Learned estimates of DFT results (not first-principles results).

YSbSe4 (space group I41/amd), v_{Sb} / ML-r²SCAN with HSE06 band edges (remark: further charges may be stable) / transition level above valence band (+1/0) 0.70 eV
Sn (101) (I41/amd)/SrCN2 (11-20) (R-3m) stack / ML-r²SCAN+rVV10 (remark: this method failed a lab check) / work of separation 0.55 J/m²
BiZr (space group Cmcm), (010) face / ML-BEEF-vdW, on RPBE's structures / adsorption energy of O by BEEF-vdW -2.88 eV
bilayer AuSe / ML-r²SCAN+rVV10 (remark: this method failed a lab check) / work of separation 0.400 J/m²
HfZrO4 (space group P-4m2), interstitial Na / an ML model of the study of a defect (r²SCAN, against HSE06's band edges, with one trapped carrier's self-interaction removed) (remark: further charges may be stable) / defect's formation energy in mid-gap, under the growth that favours it 1.49 eV
RbSrBiCl6 (space group P-31c) / ML-r²SCAN+rVV10 / hole mass 18.5 m_e
MgZn7Sn16O40 (space group Fmm2) / ML-HSE06 / estimated band gap 2.83 eV
β-Al0.75Ga1.25O3/β-AlGaO3 on β-Al1.25In0.25Ga0.5O3(001) / an ML model of a dielectric-dependent hybrid with spin–orbit coupling (remark: this method failed a lab check) / hole barrier from the first layer into the second 0.06 eV
largely disordered Zn3Ca on amorphous Al2O3 with 2 O/nm² between them / ML-r2SCAN (remark: a learned potential made the glass; this method failed a lab check) / effective work function 3.52 eV
Mg3CaTe2S2 (space group R3), migration of the sulfur interstitial, path: the easiest / ML-r²SCAN on a learned potential's paths / migration barrier 0.53 eV
V2ZrCaO8 (space group C2/c) / ML-r²SCAN+rVV10 / bulk modulus 95 GPa
CrBeCsS3 (space group Cmcm) / ML-r²SCAN and r²SCAN+rVV10 / static dielectric constant 9.5